According to ML-r²SCAN, Na2CaOs4P4 (space group I4/mmm) has a plasma frequency of 3.30 eV.
According to ML-r2SCAN+rVV10, SrEuCuBi2 (space group I4_1/amd) has a plasma frequency of 1.33 eV.
At the ML-r²SCAN level, SrCrTiAs2 (space group I-4m2) shows a plasma frequency of 2.19 eV.
At the ML-r²SCAN level, W3NiRh4 (space group I4/mmm) shows a plasma frequency of 4.25 eV.
According to ML-r²SCAN, Mg2ScVCu6Si4 (space group P-6m2) has a plasma frequency of 2.36 eV.
According to ML-r²SCAN, TiCrWMn (space group F-43m) has a plasma frequency of 5.18 eV.
According to ML-r²SCAN, YTi4Rh5 (space group P4/mmm) has a plasma frequency of 3.72 eV.
According to ML-r²SCAN, Sr4IrSn8 (space group Pmm2) has a plasma frequency of 3.50 eV.
According to ML-r²SCAN, Ca3Ni3Ga (space group Cmcm) has a plasma frequency of 3.13 eV.
According to ML-r²SCAN, Ca9Ho3Ga4Ru32 (space group I2_12_12_1) has a plasma frequency of 2.77 eV.
According to ML-r²SCAN, Sr9ZnGe2Ir6 (space group Cm) has a plasma frequency of 1.91 eV.
At the ML-r²SCAN level, Mg3Ti2In12Ni9 (space group P2_1/m) shows a plasma frequency of 2.77 eV.
At the ML-r²SCAN level, Ba2Sr4Zn6InRh2 (space group P4/nmm) shows a plasma frequency of 2.76 eV.
At the ML-r²SCAN level, BaPdAuZn (space group R3m) shows a plasma frequency of 4.62 eV.
According to ML-r²SCAN, LiFe9Sn42Pt9Au14 (space group P1) has a plasma frequency of 2.23 eV.
According to ML-r²SCAN, Sc2Hf2Rh3 (space group R-3m) has a plasma frequency of 3.87 eV.
At the ML-r2SCAN, from the Fermi surface level, Mn3Al10Rh15W2 (space group Imm2) shows a direction-averaged plasma frequency of 2.54 eV.
According to ML-r²SCAN, Ba6MgAg (space group P4/mmm) has a plasma frequency of 2.12 eV.
At the ML-r²SCAN level, Ti4WCu5 (space group P4/mmm) shows a plasma frequency of 4.07 eV.
According to ML-r²SCAN, Ca3LaY3AlOs (space group Pm) has a plasma frequency of 1.62 eV.
At the ML-r2SCAN+rVV10 level, cobalt ditelluride (CoTe2) (space group P6_3mc) shows a plasma frequency of 4.03 eV.
According to ML-r2SCAN+rVV10, Ti5Cr2Te2OsS12 (space group P4/mmm) has a plasma frequency of 1.78 eV.
According to ML-r²SCAN, In8Pb2Sn (space group C2/m) has a plasma frequency of 6.40 eV.
According to ML-r2SCAN+rVV10, La6SbTe5 (space group C2/m) has a plasma frequency of 3.97 eV.
At the ML-r²SCAN level, Ta2NbMn3 (space group P4/mmm) shows a plasma frequency of 4.37 eV.
According to ML-r²SCAN, TaRu3B (space group Im-3) has a plasma frequency of 3.16 eV.
At the ML-r2SCAN+rVV10 level, Ce5S6 (space group C2/m) shows a plasma frequency of 2.21 eV.
At the ML-r²SCAN level, Ba2Eu(GaSe3)2 (space group C2/m) shows a plasma frequency of 0.38 eV.
At the ML-r2SCAN+rVV10 level, ZrTiNb3In (space group P4mm) shows a plasma frequency of 3.88 eV.
At the ML-r²SCAN level, Hf2NP (space group P6_3/mmc) shows a plasma frequency of 3.25 eV.
According to ML-r²SCAN, SrZnGa3 (space group I4mm) has a plasma frequency of 5.56 eV.
According to ML-r²SCAN, Dy6HfNi2Bi3 (space group I4/mmm) has a plasma frequency of 2.30 eV.